Task: estimate the ML-r2SCAN+rVV10 with HSE06 band edges result for I41md NbP(001) on Pnma GeSe(100) (remark: this method failed a lab check).
Answer: electron barrier 0.33 eV

Task: estimate the ML-r2SCAN+rVV10 with HSE06 band edges result for a film of In(101) on AgLaOS(102) (remark: this method failed a lab check).
Answer: electron barrier 0.84 eV

Q: What does ML-r2SCAN+rVV10 with HSE06 band edges give for a film of Ag(110) on CdSnP2(110) (remark: this method failed a lab check)?
A: The electron barrier is 0.45 eV.

Task: estimate the ML-r2SCAN+rVV10 with HSE06 band edges result for a film of NiSi(001) on In2Si2O7(110) (remark: this method failed a lab check).
Answer: electron barrier 0.47 eV

Task: estimate the ML-r2SCAN+rVV10 with HSE06 band edges result for a film of hexagonal Co(10-10) on ZnRh2O4(111) (remark: this method failed a lab check).
Answer: electron barrier 1.18 eV

Q: What does ML-r2SCAN+rVV10 with HSE06 band edges give for C2/m CuAl(001) on P6322 CaTa4O11(10-12) (remark: this method failed a lab check)?
A: The electron barrier is 0.79 eV.

Q: What does ML-r2SCAN+rVV10 with HSE06 band edges give for a film of Sb(0001) on Lu2WO6(001) (remark: this method failed a lab check)?
A: The electron barrier is 0.97 eV.

Q: What does ML-r2SCAN+rVV10 with HSE06 band edges give for a film of NiSi2(111) on hexagonal MoTe2(0001) (remark: this method failed a lab check)?
A: The electron barrier is 0.41 eV.

Q: What does ML-r2SCAN+rVV10 with HSE06 band edges give for a film of YPt3(111) on rhombohedral InSe(0001) (remark: this method failed a lab check)?
A: The electron barrier is 0.02 eV.

Task: estimate the ML-r2SCAN+rVV10 with HSE06 band edges result for P63/mmc Sr(0001) on P63mc GaN(11-20), fit 4 (remark: this method failed a lab check).
Answer: electron barrier 1.12 eV

Q: What does ML-r2SCAN+rVV10 with HSE06 band edges give for I4/mmm MoSi2(001) on Fdd2 TiP2S6(100) (remark: this method failed a lab check)?
A: The electron barrier is 0.62 eV.

Task: estimate the ML-r2SCAN+rVV10 with HSE06 band edges result for a film of MgPd(111) on PdSe(001) (remark: this method failed a lab check).
Answer: electron barrier 0.12 eV